Approximate values from a learned model for known or invented materials.

Crystal & Theory & Remark & Result \\
\hline
amorphous Sc$_{0.7}$Ta$_{0.3}$O$_{1.8}$/gallium antimonide interface & ML-r2SCAN with hybrid band edges & a learned potential made the glass; this method failed a lab check & E$_c$(Sc$_{0.7}$Ta$_{0.3}$O$_{1.8}$) - E$_c$(GaSb) 1.96 eV \\
amorphous Al$_{0.8}$Hf$_{0.2}$O$_{1.37}$N$_{0.15}$/silicon interface & ML-r2SCAN with hybrid band edges & a learned potential made the glass; this method failed a lab check & E$_c$(Al$_{0.8}$Hf$_{0.2}$O$_{1.37}$N$_{0.15}$) - E$_c$(Si) 1.47 eV \\
amorphous Al0.9Si0.1O1.55 on Si & ML-r2SCAN with hybrid band edges & a learned potential made the glass; this method failed a lab check & E$_c$(Al$_{0.9}$Si$_{0.1}$O$_{1.55}$) - E$_c$(Si) 1.62 eV \\
amorphous Tm2O3 on monolayer WS2 & ML-r2SCAN with hybrid band edges & a learned potential made the glass; this method failed a lab check; 4f levels left out & E$_c$(Tm$_2$O$_3$) - E$_c$(WS$_2$) 2.90 eV \\
amorphous TiO$_{1.71}$N$_{0.19}$/Ge$_7$Sn interface & ML-r2SCAN with hybrid band edges & a learned potential made the glass; this method failed a lab check & E$_c$(Ti$_1$O$_{1.71}$N$_{0.19}$) - E$_c$(Ge$_7$Sn) 1.29 eV \\
amorphous Zr0.6Ge0.4O2 on Ge & ML-r2SCAN with hybrid band edges & a learned potential made the glass; this method failed a lab check & E$_c$(Zr$_{0.6}$Ge$_{0.4}$O$_2$) - E$_c$(Ge) 2.14 eV \\
amorphous Pr0.7Ga0.3O1.5 on In2AsP & ML-r2SCAN with hybrid band edges & a learned potential made the glass; this method failed a lab check; 4f levels left out & E$_c$(Pr$_{0.7}$Ga$_{0.3}$O$_{1.5}$) - E$_c$(In$_2$AsP) 2.54 eV \\
amorphous Zr0.8Ti0.2O1.71N0.19 on GaN & ML-r2SCAN with hybrid band edges & a learned potential made the glass; this method failed a lab check & E$_c$(Zr$_{0.8}$Ti$_{0.2}$O$_{1.71}$N$_{0.19}$) - E$_c$(GaN) 0.84 eV \\